At the ML-r2SCAN+rVV10 level, the Re(0001)/ML GaS contact shows a work per unit area to rigidly separate the interface of 1.08 J m-2.
At the ML-r2SCAN+rVV10 level, the ZrSiTe/ML GeSe contact shows a work per unit area to rigidly separate the interface of 0.33 J m-2.
According to ML-r2SCAN+rVV10, the Sb(0001)/ML GaTe contact has a work per unit area to rigidly separate the interface of 0.21 J m-2.
According to ML-r2SCAN+rVV10, the Ti(0001)/ML ZrNCl contact has a work per unit area to rigidly separate the interface of 1.57 J m-2.
According to ML-r2SCAN+rVV10, monolayer α-In2Se3 (octahedral In down) on TiC(100) has a work per unit area to rigidly separate the interface of 0.57 J m-2.
According to ML-r2SCAN+rVV10, monolayer BiOBr on Cd(0001) has a work per unit area to rigidly separate the interface of 0.33 J m-2.
According to ML-r2SCAN+rVV10, the Zr(0001)/ML ZrS2 contact has a work per unit area to rigidly separate the interface of 3.31 J m-2.
According to ML-r2SCAN+rVV10, the TiC(100)/ML SnSe2 contact has a work per unit area to rigidly separate the interface of 0.62 J m-2.